At the ML-DFT (r2SCAN) level, CsW4O12 (Im-3m) shows a reflectance at the local minimum of the reflection spectrum of 2.4 %.

At the ML-DFT (r2SCAN) level, ScSrCa2Pd (P4/mmm) shows a reflectance at the local minimum of the reflection spectrum of 43.2 %.

According to ML-DFT (r2SCAN), trigonal ScMgCu₂Ga₂ (P-3m1) has a reflectance at the local minimum of the reflection spectrum of 42.4 %.

At the ML-DFT (r2SCAN) level, cubic YPdCaSn (F-43m) shows a reflectance at the local minimum of the reflection spectrum of 35.9 %.

According to ML-DFT (r2SCAN), Hf4NiPd3 (P4/mmm) has a reflectance at the local minimum of the reflection spectrum of 28.3 %.

According to ML-DFT (r2SCAN), HfZr8AsRh2 (C2/m) has a reflectance at the local minimum of the reflection spectrum of 49.9 %.

According to ML-DFT (r2SCAN), orthorhombic V₄SiC₂ (Cmcm) has a reflectance at the local minimum of the reflection spectrum of 45.1 %.

According to ML-DFT (r2SCAN), monoclinic Y₂In₃Ag₄ (C2/m) has a reflectance at the local minimum of the reflection spectrum of 52.4 %.

At the ML-DFT (r2SCAN) level, triclinic Li₄Co₄Si₃Tc₃Ni₂ (P-1) shows a reflectance at the local minimum of the reflection spectrum of 52.1 %.

At the ML-DFT (r2SCAN) level, tetragonal SiPd₂Pt₂Au (P4/nmm) shows a reflectance at the local minimum of the reflection spectrum of 50.7 %.

At the ML-DFT (r2SCAN) level, Mg4Pd5Ag (P4/mmm) shows a reflectance at the local minimum of the reflection spectrum of 50.1 %.

At the ML-DFT (r2SCAN) level, orthorhombic Y₁₂Cu₅Al (Immm) shows a reflectance at the local minimum of the reflection spectrum of 47.5 %.

According to ML-DFT (r2SCAN), tetragonal SnZr₆Zn (P4/mmm) has a reflectance at the local minimum of the reflection spectrum of 50.3 %.

According to ML-DFT (r2SCAN), trigonal Ca₃Au₂Ge (P-3m1) has a reflectance at the local minimum of the reflection spectrum of 43.8 %.

At the ML-DFT (r2SCAN) level, orthorhombic VCr₃Te₄ (Pmmm) shows a reflectance at the local minimum of the reflection spectrum of 33.0 %.

At the ML-DFT (r2SCAN) level, tetragonal ScZn₁₂Ga₂SiIr₃ (P4/nmm) shows a reflectance at the local minimum of the reflection spectrum of 49.8 %.

According to ML-DFT (r2SCAN), rhombohedral BaLa₂Pt (R3m) has a reflectance at the local minimum of the reflection spectrum of 31.3 %.

According to ML-r2SCAN+rVV10, sylvanite (AgAuTe₄) has a reflectance at the local minimum of the reflection spectrum of 47.8 %.

According to ML-DFT (r2SCAN), orthorhombic Mg₃In₂Fe₂Ge₃Pt₄Rh₆ (Pmn2₁) has a reflectance at the local minimum of the reflection spectrum of 49.8 %.

According to ML-DFT (r2SCAN), trigonal ordered YAl₁.₅Ga₁.₅Zn (P3m1) has a reflectance at the local minimum of the reflection spectrum of 58.4 %.

At the ML-DFT (r2SCAN) level, trigonal La₄Zn₃Au₂ (P-3m1) shows a reflectance at the local minimum of the reflection spectrum of 57.1 %.

According to ML-DFT (r2SCAN), orthorhombic Ta₈SbSe (Pmma) has a reflectance at the local minimum of the reflection spectrum of 46.7 %.

According to ML-DFT (r2SCAN), rhombohedral Y₈Ge₃SeTe₄ (R-3m) has a reflectance at the local minimum of the reflection spectrum of 30.6 %.

According to ML-r2SCAN+rVV10, orthorhombic Cu₂NiSiS₄ (Fmm2) has a reflectance at the local minimum of the reflection spectrum of 20.2 %.

At the ML-DFT (r2SCAN) level, tetragonal La₆PdRuSn₂ (I4/mmm) shows a reflectance at the local minimum of the reflection spectrum of 44.9 %.

According to ML-DFT (r2SCAN), monoclinic YbPt₂Sb₂ (C2/m) has a reflectance at the local minimum of the reflection spectrum of 41.8 %.

According to ML-DFT (r2SCAN), rhombohedral BaMgPdAl (R3m) has a reflectance at the local minimum of the reflection spectrum of 31.4 %.

According to ML-DFT (r2SCAN), orthorhombic Pd₃AlO₆ (Cmmm) has a reflectance at the local minimum of the reflection spectrum of 33.8 %.

At the ML-DFT (r2SCAN) level, orthorhombic Sc₃PtZn (Cmcm) shows a reflectance at the local minimum of the reflection spectrum of 33.5 %.

At the ML-DFT (r2SCAN) level, Ca2GeAu3Sn4 (P-4m2) shows a reflectance at the local minimum of the reflection spectrum of 53.8 %.

According to ML-DFT (r2SCAN), orthorhombic Sr₂Pt₆Si (Immm) has a reflectance at the local minimum of the reflection spectrum of 49.7 %.

At the ML-DFT (r2SCAN) level, orthorhombic Hf₃Zr₂Rh₃ (Immm) shows a reflectance at the local minimum of the reflection spectrum of 42.3 %.